| Compound | Space group | System | Theory | Remark | Result |
|---|---|---|---|---|---|
| Sr2ZnSb2 | Ibam | - | ML-r²SCAN+rVV10 | - | isotopically pure average lattice thermal conductivity at 300 K (r2SCAN, BTE) 1.91 W m⁻¹ K⁻¹ |
| amorphous Hf42Al40Ta18 oxide | - | - | ML-r²SCAN with HSE06's shift | a learned potential made the glass; this method failed a lab check | estimated Tauc optical gap 5.06 eV |
| AgWAsO₆ | No. 163 | - | ML-DFT-r2SCAN | - | estimated energy band gap 0.69 eV |
| LiCaAs | No. 62 | - | ML-DFT-r2SCAN | - | hole effective mass 0.43 m_0 |
| C₅H₄N₂O₄Zn | No. 14 | (102) slab | ML-r²SCAN+rVV10 | - | VBM depth below vacuum 6.49 eV |
| largely disordered Sc3Ir on amorphous ZrO2 | - | - | ML-DFT-r2SCAN | a learned potential made the glass; this method failed a lab check | metal gate effective work function 3.52 eV |
| Zr₃Nb₁₃ | No. 221 | - | ML-DFT-r2SCAN | - | estimated energy band gap 0.00 eV |
| KNaWF₆ | No. 163 | - | ML-r²SCAN+rVV10 and HSE06 | - | static relative permittivity 5.09 |